Surrogate-model predictions for possibly hypothetical materials (not simulated directly).

Compound & Symmetry & Theory & Free-carrier plasma energy without interband screening [eV] \\
\hline
Y$_{3}$Ga$_{5}$Ni$_{3}$Ru & C2/m, #12 & ML-r2SCAN & 3.38 \\
CaLaNiPd & Amm2, #38 & ML-r2SCAN & 3.60 \\
TlCdNi2As3 & Cm & ML-r2SCAN & 3.75 \\
Sc$_{3}$MgCd$_{4}$ & I4/mmm, #139 & ML-r2SCAN & 3.75 \\
Ti$_{2}$Ru$_{5}$InSi$_{2}$ & P4/mbm, #127 & ML-r2SCAN & 2.33 \\
SrPt$_{3}$Al$_{9}$ & R32, #155 & ML-r2SCAN & 3.35 \\
La2Y2MgZnAg2 & P4mm & ML-r2SCAN & 3.21 \\
Sr$_{2}$IrCu$_{3}$Ge$_{4}$ & P$\bar{4}$m2, #115 & ML-r2SCAN & 4.96 \\
Ca$_{2}$Pd$_{2}$Bi & Immm, #71 & ML-r²SCAN+rVV10 & 4.10 \\
Sr$_{4}$Sc$_{2}$ZnIn$_{2}$Fe$_{6}$Sn$_{3}$ & R3m, #160 & ML-r2SCAN & 2.03 \\
Y$_{4}$Pd$_{3}$In$_{8}$ & P$\bar{4}$m2, #115 & ML-r2SCAN & 3.76 \\
Ca3Rh2Zn4 & C2/m & ML-r2SCAN & 3.94 \\
VRuRhGa & P4mm, #99 & ML-r2SCAN & 3.18 \\
Sc$_{5}$CoSn$_{4}$ & P4/mmm, #123 & ML-r2SCAN & 3.66 \\
Y$_{5}$Ge$_{3}$C & P6$_{3}$/mcm, #193 & ML-r2SCAN & 1.89 \\
La$_{12}$TaSi$_{3}$W$_{2}$ & C2/m, #12 & ML-r2SCAN & 1.88 \\
Pd$_{4}$GdAl$_{3}$ & R$\bar{3}$m, #166 & ML-r2SCAN & 5.55 \\
Y$_{4}$Si$_{4}$Ni$_{3}$IrRh$_{6}$ & P4/mmm, #123 & ML-r2SCAN & 3.07 \\
Mg$_{3}$Ag$_{3}$In$_{2}$ & Immm, #71 & ML-r2SCAN & 7.48 \\
Mg$_{7}$Sc$_{3}$Nb$_{4}$Co$_{2}$ & Cmmm, #65 & ML-r2SCAN & 2.77 \\
Yb$_{3}$Pd$_{4}$Ge$_{7}$ & C2/m, #12 & ML-r2SCAN & 2.88 \\
BaAuGa$_{2}$ & R$\bar{3}$m, #166 & ML-r2SCAN & 4.56 \\
Pt7GaP2 & I4/mmm & ML-r2SCAN & 4.13 \\
Zr3Zn3Al & Cmcm & ML-r2SCAN & 2.90 \\
Y$_{3}$ScB$_{3}$Ru$_{6}$ & Amm2, #38 & ML-r2SCAN & 3.68 \\
Zr6OCr2 & Pnnm & ML-r2SCAN & 1.78 \\
BaRuZn & Pnma, #62 & ML-r2SCAN & 2.22 \\
Li2InSn2 & I41/amd & ML-r2SCAN & 4.16 \\
Mg$_{5}$PdRa$_{2}$Ga$_{2}$ & P4/mbm, #127 & ML-r2SCAN & 2.97 \\
Y$_{3}$Ti$_{2}$Mn$_{4}$B$_{44}$ & Cm, #8 & ML-r2SCAN & 1.69 \\
Zr$_{3}$N$_{2}$ & Fddd, #70 & ML-r2SCAN & 3.05 \\
Zr$_{2}$FeIn & Fm$\bar{3}$m, #225 & ML-r2SCAN & 3.09 \\